Machine-learning estimates, not calculations

{"compound": "ScS (100)/Rb2Se3 (010) stack", "method": "ML-predicted r2SCAN+rVV10", "remark": "this method failed a lab check: work of separation", "separation work [J/m²]": 0.52}
{"compound": "Rh (111)/anti-rutile-type Ti2N (111) interface", "method": "ML-predicted r2SCAN+rVV10", "remark": "this method has passed no lab check, and failed one on pairs that react", "ideal work of separation (W_sep) [J/m²]": 4.47}
{"compound": "CsCl (110)/K2Te (110) stack", "method": "ML-predicted r2SCAN+rVV10", "separation work [J/m²]": 0.45}
{"compound": "HfN (100)/ScNiBi (110) stack", "method": "ML-predicted r2SCAN+rVV10", "remark": "this method failed a lab check: work of separation", "separation work [J/m²]": 1.73}
{"compound": "CaWO4 (001)/ZnSiN2 (010) stack", "method": "ML-predicted r2SCAN+rVV10", "separation work [J/m²]": 2.28}
{"compound": "NaBr (110)/AlAs (110) stack", "method": "ML-predicted r2SCAN+rVV10", "separation work [J/m²]": 0.72}
{"compound": "Mg2NF (001)/BaO2 (001) stack", "method": "ML-predicted r2SCAN+rVV10", "separation work [J/m²]": 0.64}
{"compound": "AlTi4N3 (0001)/NbRuSb (100) stack", "method": "ML-predicted r2SCAN+rVV10", "remark": "this method failed a lab check: work of separation", "separation work [J/m²]": 3.44}
{"compound": "PaAs2 (001)/MnTe (10-10) stack", "method": "ML-predicted r2SCAN+rVV10", "remark": "this method failed a lab check: work of separation", "separation work [J/m²]": 0.66}
{"compound": "NbGe2 (10-10)/HfSi (001) stack", "method": "ML-predicted r2SCAN+rVV10", "separation work [J/m²]": 2.89}
{"compound": "Al (100)/LaSF (101) stack", "method": "ML-predicted r2SCAN+rVV10", "remark": "this method failed a lab check: work of separation", "separation work [J/m²]": 0.86}
{"compound": "HfIr3 (100)/Mg (0001) stack", "method": "ML-predicted r2SCAN+rVV10", "separation work [J/m²]": 4.12}
{"compound": "V3Sn (110)/PdCoO2 (0001) stack", "method": "ML-predicted r2SCAN+rVV10", "separation work [J/m²]": 5.67}
{"compound": "Zr5Si3 (10-10)/RuO2 (100) stack", "method": "ML-predicted r2SCAN+rVV10", "separation work [J/m²]": 5.97}
{"compound": "Bi2O2Te (112)/CuBS2 (101) stack", "method": "ML-predicted r2SCAN+rVV10", "separation work [J/m²]": 0.84}
{"compound": "Al(001) on SnO2(110) (rutile structure)", "method": "ML-predicted r2SCAN+rVV10", "remark": "this method failed a lab check: a work of adhesion's change between two substrates", "ideal work of separation (W_sep) [J/m²]": 2.02}
{"compound": "Pm-3m HoTl(100) on I4/mcm Mo2B(101)", "method": "ML-predicted r2SCAN+rVV10", "separation work [J/m²]": 3.79}
{"compound": "BaZrO3 (100)/TiS2 (0001) stack", "method": "ML-predicted r2SCAN+rVV10", "separation work [J/m²]": 0.61}
{"compound": "Y3Ge5 (010)/Co2MnSn (111) stack", "method": "ML-predicted r2SCAN+rVV10", "separation work [J/m²]": 3.24}
{"compound": "Sc2C (0001)/MgPSe3 (0001) stack", "method": "ML-predicted r2SCAN+rVV10", "remark": "this method failed a lab check: work of separation", "separation work [J/m²]": 2.73}
{"compound": "I4/m Ga2Te5(121) on I4/mmm Tb2O2Te(103)", "method": "ML-predicted r2SCAN+rVV10", "separation work [J/m²]": 0.65}
{"compound": "Ti5Si3 (10-10)/Bi4Si3O12 (110) stack", "method": "ML-predicted r2SCAN+rVV10", "remark": "this method failed a lab check: work of separation", "separation work [J/m²]": 3.04}
{"compound": "TaO2 (100)/Ni3C (01-12) stack", "method": "ML-predicted r2SCAN+rVV10", "separation work [J/m²]": 1.74}
{"compound": "Im-3m W(111) on P63mc PbI2(0001) [4H polytype]", "method": "ML-predicted r2SCAN+rVV10", "remark": "this method failed a lab check: work of separation", "separation work [J/m²]": 0.75}